| formula | space group | system | functional | change in total magnetic moment [μB] |
|---|---|---|---|---|
| MgHgS2 | R3m | neutral Hg vacancy, Hg-rich | ML-r2SCAN | 0.00 |
| La8C2Au3 | C2/m | neutral vacant La site, La-rich | ML-r2SCAN | 0.01 |